Learned estimates of DFT results.

ML-r2SCAN+rVV10 gives hexagonal SrRh3(10-10) surface [P6_3/mmc] a WF of 2.85 eV.

ML-r2SCAN predicts that hexagonal Sm2NiP2(0001) surface [P6_3/mmc] has a WF of 3.44 eV.

ML-r2SCAN predicts that rhombohedral Pd12Cu6In(0001) surface [R-3] has a WF of 5.02 eV.

ML-r2SCAN gives tetragonal Y7Mg35Zr6Ge12(101) surface [I4/mmm] a WF of 3.65 eV.

ML-r2SCAN gives tetragonal CrCo2ZnC(101) surface [P4/mmm] a WF of 4.35 eV.

ML-PBEsol gives tetragonal MnAl2Ge(001) surface [P4/nmm] a WF of 4.48 eV.

ML-r2SCAN predicts that cubic ScMnAl4(110) surface [F-43m] has a WF of 4.20 eV.

ML-r2SCAN gives the (10-10) surface of Hf6InIr [R-3] a WF of 3.82 eV.

ML-r2SCAN gives trigonal Pd2SnS3(01-14) surface [P-3m1] a WF of 5.16 eV.

ML-r2SCAN predicts that tetragonal Ru2MnGe(111) surface [P4/mmm] has a WF of 4.68 eV.

ML-r2SCAN gives the (001) surface of Pd6AuSn [C2/m] a WF of 4.91 eV.

ML-r2SCAN gives rhombohedral PaZnGa3Cu7Ir3(0001) surface [R-3m] a WF of 4.54 eV.